These calculated values have been blurred a little, so none is exact.

Estimated valence offset (film less substrate) for an AgGaTe2(101) (I-42d)/MgGeN2(010) (Pna2_1) junction (approximate r2SCAN+rVV10 with HSE06 band edges): 2.32 eV.
The approximate r2SCAN (VASP, relaxed, spin orbit: False) result for the shift of the electron barrier of Sb for Si in the film (site 2, with 5 Ti and 2 Si as neighbours) at a contact of amorphous Ti0.50Si0.50 on Si, sample 4 is about -0.07 eV.
Applied to the W impurity in Rh at T = 600 K, approximate r2SCAN gives the free energy of segregation to grain boundaries as -0.34 eV.
In the approximate r2SCAN description of interfacial Li_i in Si0.5Ge0.5/Ge(001) (1.55×10¹⁴ per cm²) (remark: the alloy is an ordered stand-in), the partition energy (inside Si0.5Ge0.5 less inside Ge) is -0.2 eV.
